Estimates for ideal, clean interfaces

| compound | theory | work of separation per unit area [J m⁻²] |
|---|---|---|
| Rb2TeCl6(100)/In2O3(100) interface | estimated r²SCAN+rVV10 | 0.81 |